Machine-learning estimates, not calculations

monoclinic TaAs$_{2}$ (10$\bar{1}$) deposited on hcp Er (0001); ML-r2SCAN+rVV10; work of separation (WoS): 3.03 J m-2
cubic AuZn (110) deposited on orthorhombic AuSn$_{4}$ (010); ML-r2SCAN+rVV10; work of separation (WoS): 1.24 J m-2